Output of a DFT surrogate for real and hypothetical materials

ML-DFT (r2SCAN) run on A15 W, dilute-limit Sb incorporation finished: enthalpy of dissolution of the solute from its elemental form = 1.92 eV
ML-r2SCAN+rVV10 run on C (P63/mmc), dilute O solute on C's site finished: enthalpy of dissolution of the solute from its elemental form = 3.23 eV
ML-DFT (r2SCAN) run on Sc (P6_3/mmc), dilute-limit V incorporation finished: enthalpy of dissolution of the solute from its elemental form = 0.68 eV
ML-DFT (r2SCAN) run on body-centered tetragonal In, dilute-limit Pt incorporation finished: enthalpy of dissolution of the solute from its elemental form = -0.41 eV